Estimated by a model fitted to DFT

crystal	theory	work of separation [J/m²]
Pt(100)/WN(0001)	ML-estimated r2SCAN+rVV10	6.3